{"compound": "Ga2SeO5", "space_group": "Immm, No. 71", "system": "migration of the O interstitial, ion charge: -2, path: the easiest", "method": "ML-r2SCAN+U on a learned potential's paths", "migration barrier [eV]": 0.8}
{"compound": "ScCaVO(PO4)2", "space_group": "P2_1/c, No. 14", "system": "(302) face, from the bulk band edges", "method": "ML-HSE06 hybrid DFT", "ionization potential [eV]": 6.9}
{"compound": "TiIr/AlGaN2(10-10) stack", "method": "ML-r2SCAN with HSE06 band edges", "remark": "this method failed a lab check", "electron barrier [eV]": 1.5}
{"compound": "Ba9Ca2Cu12Ge16", "space_group": "Cm, No. 8", "system": "(001) face", "method": "ML-r2SCAN meta-GGA", "work function [eV]": 2.2}